Rough figures, taken from calculations and perturbed at random.

Next is boron interstitial migration in GaN (gallium(III) nitride) (#186, wurtzite, 3+ charge state), where approximate r2SCAN puts the upper bound on the 3D migration barrier at about 2.26 eV.
Based on approximate r2SCAN, the upper bound on the 3D migration barrier for nitrogen interstitial migration in HfZrO4 (HZO) (#7, ordered ferroelectric, 3- charge state) is estimated at about 2.07 eV.
The upper bound on the 3D migration barrier obtained with approximate r2SCAN for diffusion of the Ga(Ti)-V(Ti) complex in TiO2 (titania) (#136, rutile, 5- charge state) (remark: The guest and the vacancy have formal charges of one sign, so they may repel, and be kept together only by the definition) is about 1.41 eV.
Here the upper limit of the migration energy within the (0 1 0) plane for antimony interstitial migration in HfZrO4 (HZO) (#7, ordered ferroelectric, 1- charge state) (remark: In r2SCAN a form with the displaced host atom further from the guest, or the host further rearranged, lies up to 0.4 eV below the lowest compact form) is given by approximate r2SCAN as 1.10 eV.
Evaluating the upper bound on the 3D migration barrier for antimony interstitial migration in As2GaIn (#115, ordered zinc-blende, 1+ charge state) (remark: The search reached its limit of time before it had tried every likely hop, so a lower path is likelier than usual) with approximate r2SCAN gives 2.08 eV.
The table lists the approximate r2SCAN upper bound on the 3D migration barrier for tungsten interstitial migration in HfSiO4 (hafnium orthosilicate) (#141, zircon-type, 2+ charge state, unpaired electrons: 2) as about 3.76 eV.
For Al migration by the vacancy mechanism in Ga2O3 (C2/m, β-phase, on Ga's site, paired with a vacancy of Ga, charge -3) (remark: r2SCAN's barrier changed by -0.31 eV from the smaller supercell to the larger, so it may not be converged in the cell's size), the approximate r2SCAN upper limit of the migration energy within the (0 0 1) plane is about 2.66 eV.
The upper bound on the 3D migration barrier that approximate r2SCAN assigns to silicon interstitial migration in WSe2 (tungsten diselenide) (#194, bulk 2H, 2+ charge state) is 2.60 eV.
The short answer is that the approximate r2SCAN upper bound on the 3D migration barrier for arsenic interstitial migration in HfSiO4 (hafnium orthosilicate) (#141, zircon-type, 1- charge state) is 1.1 eV.
